# Values estimated by a neural network for known or invented materials

At the ML-r²SCAN+rVV10 level, a (001)-oriented surface of copper magnesium aluminum sulfide CuMg2AlS4 (I-42m) shows an IP of 5.8 eV.

According to ML-r2SCAN meta-GGA, Sn5TeSe4(100) (Pnma) has an IP of 4.6 eV.

According to ML-r2SCAN meta-GGA, the (010) surface of K4B10O15(OH)4 (C2/c) has an IP of 5.9 eV.

According to ML-r2SCAN meta-GGA, Cs2NaYHF5(110) (I4mm) has an IP of 4.9 eV.

According to ML-r²SCAN+rVV10, the (010) surface of LiGdHg7Zn7O8S8 (Cm) has an IP of 5.9 eV.

According to ML-r²SCAN+rVV10, a (001)-oriented surface of barium zirconium telluride Ba2ZrTe4 (I4/mmm) has an IP of 4.5 eV.

At the ML-r2SCAN meta-GGA level, Ba3Sr5Y3Nb3O20(010) (P1) shows an IP of 4.6 eV.

At the ML-r2SCAN meta-GGA level, a (111)-oriented surface of scandium gallium tin oxide ScGa2SnO6 (Pnnm) shows an IP of 5.5 eV.

According to ML-r²SCAN+rVV10, a (11-1)-oriented surface of rubidium mercury bromide Rb2Hg3Br8 (Cm) has an IP of 6.6 eV.

According to ML-r2SCAN meta-GGA, a (100)-oriented surface of palladium hafnium oxide PdHfO4 (I-4m2) has an IP of 6.6 eV.

At the ML-r2SCAN meta-GGA level, a (120)-oriented surface of potassium lithium chromium oxide KLiCrO4 (Pna21) shows an IP of 6.6 eV.

According to ML-r2SCAN meta-GGA, GaAsO3(10-14) (R-3) has an IP of 6.6 eV.